Estimates, from a fitted model

Columns: ML-estimated bulk modulus B [GPa]; ML-estimated formation enthalpy [eV/atom]; ML-estimated melting temperature [kelvin]; ML-estimated Debye temperature [K]; ML-estimated linear thermal expansion coefficient [10⁻⁶/K]
SmFe4Y12 | 47.8 -0.06 1100 222 12.6
Ta0.11W0.89 | 298 -0.07 3400 367 4.9
Mo$_2$Se$_3$S | 50 -0.8 1500 270 8.9
Ga$_2$AsS$_4$ | 22.9 -0.68 1000 242 15.4
Ca6Ag21Sn | 67 -0.23 1100 207 20.7
Al2In5N7 | 152 -0.51 1900 472 4.8
FeTiRuO6 | 206 -2.0 1600 586 7.3
Ti3AlO | 147 -1.4 2000 461 10.5
LiNb$_3$Y$_4$O$_{14}$ | 139 -3.4 2000 503 9.9
Ti$_2$CSe | 172 -1.2 2500 621 10.5
NaSrF3 | 55 -3.7 1300 391 25.4
Ca$_{2.99}$Zn$_{0.01}$Ga$_{1.9}$Al$_{0.1}$Si$_3$O$_{12}$ | 158 -3.1 1900 711 7.1
Sm6Si2Se3O10 | 120 -3.3 2000 352 10.0
Ti(WO$_4$)$_2$ [P2$_1$3, no. 198] | 82 -2.5 1600 338 -8.4
CsMn$_4$O$_8$ | 86 -2.0 1600 391 10.7
Ti2SiSn | 119 -0.60 1700 415 10.3
Al$_{0.64}$In$_{0.13}$Ga$_{0.23}$N$_{0.9}$As$_{0.1}$ | 168 -1.1 2000 647 4.4
YbCuTe | 53 -1.0 1500 201 16.5
BaZnAsH [P4/nmm, no. 129] | 44.7 -0.75 1100 290 16.6
Ba$_6$Al$_4$Zn$_2$Se$_9$S$_5$ | 41.9 -1.8 1400 225 14.1
ZrSiSe4 | 34.9 -1.0 1300 224 11.2
Mg$_{0.2}$Fe$_{2.8}$O$_4$ [Fd$\bar{3}$m, no. 227] | 178 -1.8 1700 550 9.4
Bi$_{0.99}$La$_{0.01}$As$_{0.994}$Nb$_{0.006}$O$_4$ | 108 -1.4 1200 321 9.4
Pd$_{0.335}$Ni$_{0.335}$S$_2$ | 41.3 -0.30 860 301 14.4
Ti$_{0.6}$V$_{0.4}$Be$_{12}$ | 130 -0.14 1800 1040 9.0
Mn$_4$Ge$_9$Ni$_4$ | 122 -0.22 1100 353 15.3
CaSrAs$_2$O$_7$ | 77 -2.4 1500 395 8.8
GeCuNi | 145 -0.19 1100 345 15.5
Mn2W3O | 267 -0.38 2000 348 8.6
Co3C0.8Ti0.2 | 234 -0.03 1400 420 9.7
O10SiSr2Tl4 | 115 -1.8 1500 292 10.9
SrH$_4$SO$_6$ | 40.8 -1.7 730 344 22.9